ML-r2SCAN shifted to the HSE06 gap predicts that Ba2Sr2CaF10 (space group P4/mmm) has a maximum theoretical PV efficiency for a 0.5-micrometer-thick absorber (direct absorption only) of 0.0 %. ML-r2SCAN predicts that K4Li4TeSeN4O4 (space group Pna21) has a splitting of the top two valence bands of 0.001 eV. ML-HSE06 gives rhombohedral Zr8O7Se8S (space group R3) a R (below Eg) of 0.224. ML-r2SCAN gives cubic thallium chloride (space group Fm-3m) an ω_max of 161 cm^-1. ML-r2SCAN gives monoclinic Na4Li4LaBi7Te16 (space group C2) a predicted direct gap Eg^dir of 1.43 eV. ML-DD-RSH-CAM predicts that N at the O position in triclinic Na2HfSi2O7 (space group P-1) (remark: further charges may be stable) has a (0/-) CTL below the CBM of 4.65 eV. ML-r2SCAN+rVV10 predicts that monoclinic Au3Bi2F18 (space group P2_1/c) has an inverse volume compressibility of 26 GPa. ML-r2SCAN+U gives HfNiO4 (space group P2/c) a vibrational Helmholtz free energy at 600 K of -25 meV per atom. ML-r2SCAN predicts that trigonal BaRuOS2 (space group P3m1) has a maximum harvesting FOM (e31,f)²/(ε_0ε_r) of 1.14 GPa. ML-r2SCAN predicts that tetragonal Zr4RhCu (space group I422) has an average interband ε₂ between 800 and 2500 nm of 62.9. ML-r2SCAN+U shifted to the HSE06 gap predicts that monoclinic NaCu2Ag3Se4O12 (space group C2/m) has an α_direct at λ = 589 nm of 0.0 per μm. ML-r2SCAN predicts that Ca5Au2Ge (space group I4/mcm) has a T_vis of a 10 nm film of 35.0 %. ML-r2SCAN+U predicts that V2Se3O8 (space group Cmmm) has an inverse volume compressibility of 45 GPa. ML-r2SCAN shifted to the HSE06 gap gives monoclinic RbNa2Mn3O12 (space group P2_1) a maximum theoretical PV efficiency for a 0.5-micrometer-thick absorber (direct absorption only) of 5.9 %. ML-r2SCAN gives tetragonal Hf3Al6Ni3Pt3Au2 (space group P4/mmm) an energy change from FM to the most stable non-FM ordering of 0 meV per magnetic atom. ML-r2SCAN+rVV10 gives Hf0.76Bi0.14Si0.1O1.93 glass (remark: a learned potential made the glass) an avg. CN of cations of 6.02. ML-r2SCAN gives CaRa3O4 (space group Amm2) an electron density-of-states effective mass of 0.50 m_0. ML-r2SCAN0, of the electrons alone, at long wavelengths predicts that orthorhombic Sm3TaO7 (space group C222_1) has a linear birefringence of 0.042. ML-r2SCAN shifted to the HSE06 gap predicts that monoclinic Li3Mg2NpS6 (space group C2/m) has an Abbe coefficient of 9.5. ML-r2SCAN predicts that monoclinic Ca2MnCuS2O2 (space group C2) has a Debye sound velocity vD of 3.41 km/s. ML-r2SCAN+rVV10 predicts that SiO2 (10-10) [P3_221] covered by CuScO2 (11-20) [P6_3/mmc] has an interfacial dipole of -2.83 eV. ML-r2SCAN with HSE06 band edges predicts that TiSi in contact with H-terminated diamond (111) (remark: this method failed a lab check) has a p-type Schottky barrier of 0.62 eV. ML-r2SCAN gives tetragonal LaZnGaSi2 (space group I-4m2) a lowest bulk plasmon energy of 14.3 eV. ML-r2SCAN predicts that rhombohedral CsY2Au7 (space group R-3m) has a L* of 76.4. ML-HSE06 predicts that triclinic AsON (space group P1) has a predicted direct gap Eg^dir of 3.95 eV. ML-r2SCAN gives Y2Pd3Cu3 (space group R32) an interband contribution to ε2 at 1.25 eV of 23.0. ML-r2SCAN with HSE06's shift predicts that amorphous Ti55W40Y5 oxide (remark: a learned potential made the glass; this method failed a lab check) has an index of refraction at 633 nm of 2.139. ML-r2SCAN gives tetragonal Fe9Co4Si (space group I4/mcm) an interband contribution to ε2 at 1.25 eV of 27.3. ML-r2SCAN+rVV10 and r2SCAN predicts that tetragonal silver tetrabromoaluminate (space group P-42c) has a maximum longitudinal g coefficient of 176 mV m/N. ML-r2SCAN + spin-orbit coupling gives orthorhombic Sr3CrP4 (space group Pnma) a VB spin-splitting coefficient α of 0.0000 eV Å. ML-r2SCAN gives monoclinic SrHfSi2O7 (space group P2_1/c) a vibrational zero-point energy of 84 meV per atom. ML-r2SCAN gives Mn2SnO4(SeO3) (space group Pmm2) a maximum harvesting FOM (e31,f)²/(ε_0ε_r) of 3.87 GPa.